Q: What does ML-r2SCAN give for tetragonal AgO₄Re in I4₁/a, tetragonal?
A: The electron mass (in the ab plane) is 1.17 m_e.